Q: What does ML-r²SCAN+rVV10 with HSE06 band edges give for Cmc21 Al4CO4(110) on Pnnm In4Se3(100)?
A: The band offset CBM(Al4CO4) − CBM(In4Se3) is 2.22 eV.